* amorphous Hf₀.₅₇Si₀.₃₃Ta₀.₁O₂.₀₅: ML-r²SCAN with HSE06's shift (remark: a learned potential made the glass; this method failed a lab check) predicted band gap energy by the Tauc method 5.3 eV
* amorphous Ge23Se52Si25: ML-r²SCAN with HSE06's shift (remark: a learned potential made the glass; this method failed a lab check) predicted band gap energy by the Tauc method 1.5 eV
* amorphous Sn₀.₆₉Hf₀.₂₂Zn₀.₀₉O₁.₉₁: ML-r²SCAN with HSE06's shift (remark: a learned potential made the glass; this method failed a lab check) predicted band gap energy by the Tauc method 2.8 eV
* amorphous Si58B28Zr14 oxide: ML-r²SCAN with HSE06's shift (remark: a learned potential made the glass; this method failed a lab check) predicted band gap energy by the Tauc method 6.1 eV